Estimates from a network trained on simulations for materials that may not exist (not calculations).

ML-r²SCAN gives the (001) surface of KIn3O5 [Pnma] a surface energy γ of 0.9 J/m².
ML-r²SCAN predicts that a neutral C vacancy in Ti4HfC5 [I4/m] (C-rich) has an E_f of 0.7 eV.
ML-r²SCAN predicts that a neutral Si-site vacancy (V_Si) in Y2Si [I4/mcm] (silicon-rich environment) has an E_f of 2.9 eV.
ML-r²SCAN+rVV10 gives the (01-12) surface of Ag6Bi7Se14 [R-3] a work function φ of 5.1 eV.
an ML model of a dielectric-dependent hybrid with spin–orbit coupling gives the interface of NaNbO3 with CaZrO3 on SrTiO3(001) (remark: this method failed a lab check) a CBO (CaZrO3 relative to NaNbO3) of 2.5 eV.
ML-r²SCAN+rVV10 gives the Bi_Sr + Sr_Bi antisite pair in Bi2CuSr [P4/nmm] (charge: 0) an antisite pair formation energy (nearby sites) of 2.6 eV.
ML-r²SCAN gives Ca8ScIn15O32 [R-3m] (remark: without LO-TO splitting) a maximum zone-center phonon frequency (no LO-TO splitting) of 616 cm-1.
an ML model of an optimally tuned hybrid with spin-orbit coupling predicts that Sr2SeF2 [I4/mmm] has a predicted band-gap energy of 4.8 eV.